Predictions of a model fitted to DFT (not calculations)

formula	space group	method	C13 [GPa]
Ba7Sb3C2	I4/mmm, No. 139	ML-r²SCAN+rVV10	16
Zn2GeS4	Ama2	ML-r²SCAN+rVV10	28
Y2Sc4Si6O21	C2/m, No. 12	ML-r2SCAN meta-GGA	103
Sr9V2As10O	R3m, No. 160	ML-r²SCAN+U	26
Lu2W3O12	R-3c	ML-r2SCAN meta-GGA	28
Zn7Ni2	P-3m1	ML-r2SCAN meta-GGA	69
Y6H10N2K2O10S2Zn	P21/c	ML-r²SCAN+rVV10	37
Ca2MgGeTeP3	R3m, No. 160	ML-r²SCAN+rVV10 and r²SCAN	31
Pt3Se4	P6_3/m, No. 176	ML-r2SCAN meta-GGA	61
NdFeGe2O7	P2_1/c, No. 14	ML-r²SCAN+U	97
CrGeS3	R-3	ML-r²SCAN+rVV10	12
strontium nitride bromide	R3, No. 146	ML-r2SCAN meta-GGA	28